Estimates, from a fitted model

For each compound: ML-estimated Hill shear modulus [GPa]; ML-estimated thermal conductivity [W/(m K)]
K0.4Na0.6F, 23 5.7
Zr0.9Nb0.1N0.935, 160 42
Ti3PC, 100 14
NdP2IO9, 32 1.5
Co13Zn126, 44 44
Cs3Cd6AsCl12, 10 0.48
LaCoBi, 30 1.5
SiMoN, 180 34
Gd7Rh3, 17 3.1
CrNiRh, 100 29
Mn0.9Ga0.1, 71 8
NaSr2Al3SiO9, 48 1.8
Mn3Sb1.99Te0.01, 26 2.6
Zn3Bi2F12, 28 1.2
AlGe2Ru, 71 9
Ni0.8Gd0.2 [Fm-3m], 61 24
Tb2Pd3Ni2, 48 30
Nb0.22Hf0.78, 30 14
Pd0.4Ni0.6As, 46 21
TlRu, 51 15
H2N, 6.8 4.3
Ni0.99Fe0.01, 80 160
P0.92Sb0.644Ta0.276O4, 31 2.1
KCdInSe3, 12 1.0
Zr2C6N7, 19 10
Zr2In5, 50 21
Nb0.8Ti0.2C0.964, 210 44
ErSi0.87Ga0.8, 55 16
LuFe0.53Mn0.47O3, 75 3.5
GaHf4N3 [P63/mmc], 120 13
RbCrF4, 30 1.9
PrOs2B2, 74 17